Output of a DFT surrogate for possibly hypothetical materials (not simulated directly):

According to ML-r²SCAN, cubic intermetallic VPt8Zn2 in No. 229 has a Drude plasma frequency of 3.92 eV. At the ML-r²SCAN level, Y6P5S in C2/m shows a Drude plasma frequency of 3.47 eV.